Li2Mn2S3 [P21/c], (10-2) surface
functional: ML-r2SCAN
IP: 4.77 eV

C6H7BrO4 (10-1) surface [P21, monoclinic]
functional: ML-r2SCAN+rVV10
IP: 6.29 eV

H3KMn (10-11) surface [P63/mmc, hexagonal]
functional: ML-r2SCAN
IP: 2.62 eV

Ca2Mg3CdP4 [C2/m], (401) surface
functional: ML-r2SCAN
IP: 4.04 eV

GeHfO4 (010) surface [Cmmm, orthorhombic]
functional: ML-r2SCAN+U
IP: 7.83 eV

MnGaNTeF6 [Pnma], (101) surface
functional: ML-r2SCAN+rVV10
IP: 6.10 eV

K8P2S [Immm], (011) surface
functional: ML-r2SCAN+rVV10
IP: 1.89 eV

CaTa2O6 [Pbcn], (210) surface
functional: ML-r2SCAN
IP: 7.28 eV